At the ML-r²SCAN level, Ag3 Si2 V1 (space group C2/m, no. 12) shows a resistivity times mean free path along worst axis of 38.9 ×10⁻¹⁶ Ω m². According to ML-r²SCAN, Ag4 Ca3 Pd4 (space group Immm, no. 71) has a resistivity times mean free path along worst axis of 23.9 ×10⁻¹⁶ Ω m². At the ML-r²SCAN level, In4 Ir1 Pd3 (space group Pmm2, no. 25) shows a resistivity times mean free path along worst axis of 20.9 ×10⁻¹⁶ Ω m². According to ML-r²SCAN, Ge2 Ru1 Y3 (space group Pnma, no. 62) has a resistivity times mean free path along worst axis of 83 ×10⁻¹⁶ Ω m². At the ML-r²SCAN level, B1 Ba2 Ru1 (space group I4/mmm, no. 139) shows a resistivity times mean free path along worst axis of 46.6 ×10⁻¹⁶ Ω m². According to ML-r²SCAN, Co1 Ni5 (space group Cm, no. 8) has a resistivity times mean free path along worst axis of 8.2 ×10⁻¹⁶ Ω m². According to ML-r²SCAN, Cu4 Si3 (space group Pnma, no. 62) has a resistivity times mean free path along worst axis of 22.7 ×10⁻¹⁶ Ω m². According to ML-r2SCAN+rVV10, Si1 Te1 Y2 (space group R-3m, no. 166) has a resistivity times mean free path along worst axis of 96 ×10⁻¹⁶ Ω m².